About these data: all values are estimated by a machine-learned model of the named method and are neither calculated nor measured. Some random noise has been added.

Next is the V_Ge–In_Si pair in zinc-blende Si0.5Ge0.5 (ordered alloy structure), where ML-predicted HSE06 puts the binding energy (positive if they attract) (between neutral defects) at 1.3 eV.
The table lists the ML-predicted HSE06 binding energy of the complex (neutral pair from neutral constituents, energy cost of separating the pair) for the Nb_{Ge}–S_{Ge} complex in zincblende SiGe (ordered alloy) as 0.95 eV.
According to ML-predicted HSE06, the binding energy (neutral defects, energy released on pairing) for the Re(Si)-Znᵢ complex in diamond cubic Si (Fd3̄m) equals about 3.1 eV.
The ML-predicted HSE06 number for the association energy (positive means attraction) for neutral defects of Ag on Si's site next to Cd on Si's site in diamond cubic Si (Fd-3m) is 0.7 eV.
The entry for elemental silicon containing an interstitial Zr atom attached to a single Bi3V defect records the ML-predicted HSE06 sequential binding energy (energy with which the preformed neutral cluster holds one further neutral interstitial) as 1.49 eV.
Entry for a pair made of Si-site F and Si-site Sc (F_Si–Sc_Si) in zinc-blende Si0.5Ge0.5 (an ordered alloy): ML-predicted HSE06 binding energy E_b for neutral defects (positive if bound) = 2.62 eV.
This section concerns Se$_{\mathrm{Ge}}$–Pt$_{\mathrm{i}}$ in zinc-blende Si$_{0.5}$Ge$_{0.5}$ (F-43m, No. 216, ordered alloy), whose E$_{bind}$ for neutral defects (energy cost of separating the pair) in ML-predicted HSE06 is 1.41 eV.
Q: What is the ML-predicted HSE06 association energy (neutral defects, energy cost of separating the pair) for Mn on Si's site next to interstitial H in diamond cubic Si (Fd-3m)? A: 2.5 eV.
Result for a pair made of an iron-on-silicon substitution and cobalt in an interstitial position in zinc-blende SiGe (F-43m, an ordered alloy), ML-predicted HSE06 level, complex binding energy for neutral defects (positive means attraction): 1.40 eV.
For a system consisting of a B atom occupying a Si lattice site next to a Fe atom occupying a Ge lattice site in zinc-blende SiGe (an ordered alloy), the ML-predicted HSE06 binding energy (positive if they attract) (between neutral defects) is -0.1 eV.
For reference, the ML-predicted HSE06 incremental binding energy (separate cluster and interstitial minus the combined complex, all neutral) for a single Se2V defect in elemental silicon after capturing the Cu interstitial is about 2.5 eV.
For the defect in diamond-cubic Ge (Fd-3m) made by adding interstitial Au to a vacancy decorated with four Al on adjacent substitutional sites (remark: all defects neutral), we find the ML-predicted HSE06 interstitial-to-cluster binding energy to be 4.2 eV.
System: an extra F atom between lattice sites held at the vacancy-dopant cluster N2V in diamond cubic Si (remark: all defects neutral); functional: ML-predicted HSE06; incremental interstitial binding energy: about 2.8 eV.
With ML-predicted HSE06, the binding energy (positive if they attract) (between neutral defects) for an indium–platinum defect pair (In_Ge–Pt_Ge) in zinc-blende Si0.5Ge0.5 (ordered mixed crystal) is about 0.26 eV.
For the ($\mathrm{Ag_{i}}$–$\mathrm{Hf_{Ge}}$) defect complex in Ge, the binding energy (positive if they attract) (between neutral defects) at the ML-predicted HSE06 level of theory is 2.2 eV.
Going by ML-predicted HSE06, the complex binding energy (neutral defects, energy cost of separating the pair) for a complex of Ag incorporated on the Ge sublattice and Se incorporated on the Ge sublattice (Ag_Ge–Se_Ge) in zinc-blende Si0.5Ge0.5 (an ordered alloy) should be about 1.4 eV.
System: substitutional Bi paired with substitutional Pt in diamond-cubic Ge; functional: ML-predicted HSE06; binding energy (positive if they attract) (between neutral defects): 1.2 eV.
